Predictions of a model fitted to DFT for real and hypothetical materials (not simulated directly).

compound & functional & interface energy [J/m²] \\
\hline
YIr on InAlP2(110) & ML-DFT (r2SCAN) & -0.4 \\
AuIn2 on CdSe(0001) & ML-DFT (r2SCAN) & 0.4 \\